Estimated by a model fitted to DFT

* CoSi(100) [P2₁3] grown on Cu₃Ge(001) [Pmmn]: surrogate r²SCAN+rVV10 ideal work of separation 2.59 J m-2
* WSi₂(110) [I4/mmm] grown on ScPt₃(110) [Pm3̄m]: surrogate r²SCAN+rVV10 ideal work of separation 4.66 J m-2
* ZrW₂(110) [Fd3̄m] grown on TaN(101̄1) [P6̄2m]: surrogate r²SCAN+rVV10 ideal work of separation 4.09 J m-2
* Ni(111) [Fm3̄m] grown on CaS(100) [Fm3̄m]: surrogate r²SCAN+rVV10 (remark: this method failed a lab check: work of separation) ideal work of separation 1.19 J m-2
* LaRu₂(110) [Fd3̄m] grown on TiW(110) [Fd3̄m] [bcc (110)]: surrogate r²SCAN+rVV10 ideal work of separation 4.6 J m-2
* Fm-3m Al(100) on P-3m1 PdTe2(0001): surrogate r²SCAN+rVV10 ideal work of separation 1.09 J m-2
* ZrH₂(112) [I4/mmm] grown on HfB₁₂(100) [Fm3̄m]: surrogate r²SCAN+rVV10 ideal work of separation 3.37 J m-2
* Nb₃S₄(101̄0) [P6₃/m] grown on Ir(100) [Fm3̄m]: surrogate r²SCAN+rVV10 ideal work of separation 2.97 J m-2
* ZrB₂(0001) [P6/mmm] grown on TiO₂(101) [P4₂/mnm]: surrogate r²SCAN+rVV10 (remark: this method failed a lab check: work of separation) ideal work of separation 3.51 J m-2
* ScPO₄(100) [I4₁/amd] grown on K₂Te(111) [Fm3̄m]: surrogate r²SCAN+rVV10 ideal work of separation 0.28 J m-2
* Pm-3m AuZn(100) on P-3m1 Hf2N2S(0001): surrogate r²SCAN+rVV10 (remark: this method failed a lab check: work of separation) ideal work of separation 1.61 J m-2
* Ti₂AlN(101̄0) [P6₃/mmc] grown on Ti₅Si₃(101̄1) [P6₃/mcm]: surrogate r²SCAN+rVV10 ideal work of separation 2.52 J m-2
* SrTiO₃(100) [Pm3̄m] grown on KI(100) [Fm3̄m]: surrogate r²SCAN+rVV10 ideal work of separation 0.4 J m-2
* RuO₂(110) [P4₂/mnm] grown on Mo₃B₂(100) [P4/mbm]: surrogate r²SCAN+rVV10 ideal work of separation 4.32 J m-2
* Fm-3m ZrN(100) on Pm-3n Mo3Si(110): surrogate r²SCAN+rVV10 ideal work of separation 3.16 J m-2
* Hf₂S(0001) [P6₃/mmc] grown on Co₂MnSi(111) [Fm3̄m]: surrogate r²SCAN+rVV10 ideal work of separation 4.61 J m-2
* Cr₅B₃(001) [I4/mcm] grown on K₃OI(100) [Pm3̄m]: surrogate r²SCAN+rVV10 (remark: this method failed a lab check: work of separation) ideal work of separation 2.1 J m-2
* Ca₂Pt₃O₈(0001) [R3̄m] grown on MgB₇(001) [Imma]: surrogate r²SCAN+rVV10 ideal work of separation 1.71 J m-2
* Im-3m Fe(110) on I41/amd YSi2(103): surrogate r²SCAN+rVV10 ideal work of separation 3.35 J m-2
* MgSiN₂(120) [Pna2₁] grown on AlN(101̄0) [P6₃mc]: surrogate r²SCAN+rVV10 ideal work of separation 4.74 J m-2
* Mo₂C(010) [Pbcn] grown on MoP₂(010) [Cmc2₁]: surrogate r²SCAN+rVV10 ideal work of separation 3.15 J m-2
* Bi₂MgO₆(100) [P4₂/mnm] grown on InSb(110) [F4̄3m]: surrogate r²SCAN+rVV10 ideal work of separation 2.13 J m-2
* Ag(111) [Fm3̄m] grown on SrF₂(110) [Fm3̄m]: surrogate r²SCAN+rVV10 (remark: this method failed a lab check: work of separation) ideal work of separation 0.41 J m-2
* Ta₂C(101̄0) [P3̄m1] grown on AlF₃(011̄2) [R3̄c]: surrogate r²SCAN+rVV10 (remark: this method failed a lab check: work of separation) ideal work of separation 1.29 J m-2
* Pm-3n Nb3Te(110) on Fd-3m Si(110): surrogate r²SCAN+rVV10 (remark: this method failed a lab check: work of separation) ideal work of separation 4.77 J m-2
* LaCu₂(101̄1) [P6/mmm] grown on ZnAl₂Se₄(100) [I4̄]: surrogate r²SCAN+rVV10 (remark: this method failed a lab check: work of separation) ideal work of separation 1.01 J m-2
* ScGe₂(010) [Cmcm] grown on P(010) [Cmce]: surrogate r²SCAN+rVV10 (remark: this method failed a lab check: work of separation) ideal work of separation 1.46 J m-2
* 4H SiC(112̄0) grown on YTaO₄(001) [P2/c]: surrogate r²SCAN+rVV10 ideal work of separation 2.85 J m-2
* VP(101̄0) [P6₃/mmc] grown on ZrNi₃(0001) [P6₃/mmc]: surrogate r²SCAN+rVV10 ideal work of separation 3.48 J m-2
* Sc(0001)/rock salt-structured TaN(110) interface: surrogate r²SCAN+rVV10 (remark: this method has passed no lab check, and failed one on pairs that react) ideal work of separation 4.18 J m-2
* ThOTe(001) [P4/nmm] grown on ZnTe(100) [F4̄3m]: surrogate r²SCAN+rVV10 ideal work of separation 0.47 J m-2
* SrPd₂(100) [Fd3̄m] grown on HoN(100) [Fm3̄m]: surrogate r²SCAN+rVV10 (remark: this method failed a lab check: work of separation) ideal work of separation 1.48 J m-2